* Al1 In6 Nb1 S12 in P212121, substitutional Ni on the In site: ML-HSE (remark: further charges may be stable) transition level above valence band (0/-1) 0.37 eV
* BeGaAl2GeN5 in Cmc21, Al on N's site: ML-r2SCAN with HSE06 band edges (remark: further charges may be stable) transition level above valence band (0/-1) 3.37 eV
* CaHfS3 in Pnma, Al on Hf's site: ML-DD-RSH-CAM (remark: further charges may be stable) transition level above valence band (0/-1) 0.30 eV
* SmNbO4 (samarium niobate) in I41/a, Sm-on-Nb antisite: ML-r2SCAN with HSE06 band edges (remark: further charges may be stable; 4f levels left out) transition level above valence band (0/-1) 1.13 eV